Estimates from a network trained on simulations (not first-principles results)

Mg8Zn2SeS9 (P4mm), Fe on Mg's site, in the growth that favours it most | ML-r2SCAN+rVV10 with HSE06 band edges (remark: further charges may be stable) | defect formation energy E^f for a mid-gap Fermi level 0.27 eV
trigonal CsGaMo2O8 (P-3m1) | ML-r2SCAN+rVV10 | elastic shear modulus 23.9 GPa